ML-DFT-r2SCAN predicts that Sc2In3Ga4 (space group P-1) has an Im ε_inter at ħω = 0.5 eV of 95.